Estimates, from a fitted model

Table. ML-estimated characteristic Debye temperature [K].
Ba2Pd2NiSe2O2 = 211
Pd-Rh compound Pd0.24Rh0.76 (Fm-3m) = 437
NdHo3S6 (neodymium holmium sulfide) = 283
EuCuAsS4 = 236
CaDy2NiO5 (calcium dysprosium nickel oxide) = 400
Y2SiGa8 = 311
La2Ho4Se3O6 = 338
Fe0.87Co0.13Sb2S4 = 241
Rh15Hf2S15 (rhodium hafnium sulfide) = 333
ZrTi2 = 305
CaMnP2 (calcium manganese phosphide) = 396
Eu-Ir-Sn compound EuIr2Sn2 = 188
Yb-Sn-Pd compound YbSnPd = 205
YFe6Si6 = 642
SnBr3 = 113
SrS2As2 = 242
CdHgF4 = 230
BaCu2GeS2Se2 = 263
Ta0.8P0.2 (tantalum phosphide) (P4_2/mnm) = 311
Ba3ZnPtO6 = 324
B2PW5 = 405
LuB2Ru0.9Fe0.1 = 471
SrCu(OH)4·H2O = 415
Fe0.51Co0.49Sb2S4 = 246